Rough figures, taken from calculations and perturbed at random.

At the approximate HSE06 level, the binding energy (positive = bound) for neutral pair from neutral constituents for the Zn vacancy neighboring substitutional Cl on the Se site in zinc-blende ZnSe (F-43m) is 2.8 eV.
The approximate HSE06 data give the (0/-1) defect level above the top of the valence band for S on O's site next to W on Hf's site in monoclinic HfO2 (P21/c) (remark: a level of S_O–W_Hf may be missing) as about 4.26 eV.
Checked the approximate r2SCAN+rVV10 work of separation (WoS) for P21/c ZrO2(11-1) on F-43m CdTe(100) and got about 0.10 J/m².
The approximate r2SCAN interface segregation energy with respect to a bulk-like site in Si0.75Ge0.25 for N incorporated on Ge or Si sites at the boundary between the Si0.75Ge0.25 layer and the underlying Si(110) (1.19 x 10^14 cm^-2) (remark: another sort of site lies lower; the alloy is an ordered stand-in) is 0.0 eV.
Based on approximate HSE06 + spin-orbit coupling, the valence band offset of In0.0625Al0.375Ga0.5625P with respect to Al0.625Ga0.375As0.75P0.25 for In0.0625Al0.375Ga0.5625P/Al0.625Ga0.375As0.75P0.25 on GaAs(001) is estimated at -0.34 eV.
Density functional theory with approximate HSE06 puts the three-dimensional migration energy for interstitial Sb diffusion in zinc-blende CdTe (q = +3) at 0.5 eV.
In the approximate r2SCAN description of Te in place of As or P at the interface of In0.5Al0.5As on InP(001) (0.72×10¹⁴ per cm²), the interface segregation energy with respect to a bulk-like site in In0.5Al0.5As is -0.17 eV.
Based on approximate HSE06, the impurity energy at the interface relative to the Si interior for a substitutional Ga impurity (Ge or Si site) at the Ge-on-Si(001) interface (1.69 x 10^14 cm^-2) is estimated at -0.57 eV.
